Crystal  Functional  Remark  φ_Bn [eV]
monolayer HfSe2 on Pt(111)  ML-r2SCAN+rVV10 with HSE06 band edges  this method failed a lab check  0.49
GaS monolayer contacted by Zn(10-10)  ML-r2SCAN+rVV10 with HSE06 band edges  this method failed a lab check  0.74
monolayer MoS2 on Cu(110)  ML-r2SCAN+rVV10 with HSE06 band edges  this method failed a lab check  0.49
monolayer GaS on Pt3Sn(111)  ML-r2SCAN+rVV10 with HSE06 band edges  this method failed a lab check  1.18
BiOCl monolayer contacted by NbC(100)  ML-r2SCAN+rVV10 with HSE06 band edges  this method failed a lab check  -0.45
monolayer SnSe on Co(10-10)  ML-r2SCAN+rVV10 with HSE06 band edges  this method failed a lab check  0.52
HfS2 monolayer contacted by ZrSiSe  ML-r2SCAN+rVV10 with HSE06 band edges  this method failed a lab check  0.29
SnSe2 monolayer contacted by VN(100)  ML-r2SCAN+rVV10 with HSE06 band edges  this method failed a lab check  0.04
monolayer GaS on ZrC(100)  ML-r2SCAN+rVV10 with HSE06 band edges  this method failed a lab check  0.35
phosphorene monolayer contacted by Mo(110)  ML-r2SCAN+rVV10 with HSE06 band edges  this method failed a lab check  0.61
monolayer PtS2 on Zr(0001)  ML-r2SCAN+rVV10 with HSE06 band edges  this method failed a lab check  1.83
GeSe monolayer contacted by VSe2  ML-r2SCAN+rVV10 with HSE06 band edges  this method failed a lab check  1.68
monolayer MoSi2N4 on ZrN(100)  ML-r2SCAN+rVV10 with HSE06 band edges  this method failed a lab check  -0.14
BiOI monolayer contacted by NbSe2  ML-r2SCAN+rVV10 with HSE06 band edges  this method failed a lab check  0.89
GeS monolayer contacted by CoSi2(110)  ML-r2SCAN+rVV10 with HSE06 band edges  this method failed a lab check  1.23
PdS2 monolayer contacted by ZrSiS  ML-r2SCAN+rVV10 with HSE06 band edges  this method failed a lab check  0.83